Rough figures, taken from calculations and perturbed at random

{"formula": "w-AlN", "case": "1NN complex of B occupying one Al site with a single N interstitial", "xc": "approximate HSE06", "binding energy (positive if they attract) (Fermi level at mid-gap) [eV]": 1.53}
{"formula": "rhombohedral LaAlO3", "case": "substitutional silicon on the aluminum sublattice beside substitutional magnesium on the aluminum sublattice", "xc": "approximate HSE06", "binding energy (positive if they attract) (Fermi level at the valence band's top) [eV]": -0.22}
{"formula": "rutile GeO2", "case": "nearest-neighbor pair of substitutional N on the O sublattice and Al at a Ge site", "xc": "approximate HSE06", "complex binding energy with E_F at the conduction band's bottom [eV]": -1.33}
{"formula": "bixbyite Y2O3", "case": "1NN complex of an empty Y lattice site with substitutional Zr on the Y site", "xc": "approximate HSE06", "remark": "the host may rearrange around Zr_Y–v_Y(+1)", "charge-conserving binding energy for Zr_Y(+1) + v_Y(0) → Zr_Y–v_Y(+1) [eV]": 0.1}
{"formula": "HfSiO4", "sg": "I41/amd", "case": "vacant Si site paired with one Ti atom in place of a host Hf atom at nearest-neighbour distance", "xc": "approximate HSE06", "remark": "Ti_Hf–v_Si(-4) may not be converged; Ti_Hf–v_Si can rearrange into a lower defect; v_Si(-4) may not be converged; v_Si can rearrange into a lower defect", "binding energy (attraction positive) for Ti_Hf(0) + v_Si(-4) → Ti_Hf–v_Si(-4) [eV]": 1.11}
{"formula": "monoclinic ZrO2", "case": "nearest-neighbour configuration of a single N atom replacing O and a single O vacancy", "xc": "approximate HSE06", "binding energy (positive if they attract) (N_O(+2) + v_O(+2) → N_O–v_O(+4)) [eV]": -1.22}
{"formula": "β-Ga2O3", "sg": "C2/m", "case": "N at a site normally held by O next to Sn occupying one Ga site", "xc": "approximate HSE06", "binding energy associated with N_O(0) + Sn_Ga(+1) → N_O–Sn_Ga(+1) [eV]": -0.04}
{"formula": "ZB GaAs", "case": "Si-on-Ga substitution adjacent to As at a site normally held by Ga", "xc": "approximate HSE06", "energy released by the reaction As_Ga(0) + Si_Ga(+1) → As_Ga–Si_Ga(+1) [eV]": 0.15}
{"formula": "InGaZnO4", "sg": "P2/m", "case": "single Al atom replacing Zn immediately neighbouring substitutional Al on the Ga site, an ordered alloy", "xc": "approximate HSE06", "charge-conserving binding energy for Al_Ga(0) + Al_Zn(+1) → Al_Ga–Al_Zn(+1) [eV]": 0.15}
{"formula": "hexagonal BN", "case": "B at a site normally held by N immediately neighbouring a single C atom replacing N", "xc": "approximate HSE06", "energy released by the reaction B_N(0) + C_N(-1) → B_N–C_N(-1) [eV]": -0.09}
{"formula": "HfZrO4", "sg": "Pc", "case": "Ti on Hf's site next to interstitial H, an ordered alloy", "xc": "approximate HSE06", "binding energy (attraction positive) for Ti_Hf(-1) + H_i(+1) → Ti_Hf–H_i(0) [eV]": 0.75}
{"formula": "α-Al2O3", "case": "first-neighbour pair formed by a single Hf atom replacing Al and substitutional C on the O site", "xc": "approximate HSE06", "binding energy (positive if they attract) (C_O(-2) + Hf_Al(+1) → C_O–Hf_Al(-1)) [eV]": 1.95}
{"formula": "anatase TiO2", "case": "Al on Ti's site next to N on O's site", "xc": "approximate HSE06", "binding energy (positive if they attract) (Al_Ti(-1) + N_O(+2) → Al_Ti–N_O(+1)) [eV]": 0.55}
{"formula": "cubic BAs", "sg": "F-43m", "case": "As at a site normally held by B as a nearest neighbour of As occupying one B site", "xc": "approximate HSE06", "binding energy (positive if they attract) (As_B(0) + As_B(0) → As_B–As_B(0)) [eV]": 0.64}
{"formula": "2H-WS2", "sg": "P63/mmc", "case": "H_i defect adjacent to substitutional Re on the W site", "xc": "approximate HSE06", "remark": "the donor level of Re_W is probably too deep", "binding energy evaluated at mid-gap [eV]": 0.44}
{"formula": "3C-SiC", "case": "C on Si's site next to O on C's site", "xc": "approximate HSE06", "energy released by the reaction C_Si(0) + O_C(+2) → C_Si–O_C(+2) [eV]": 1.78}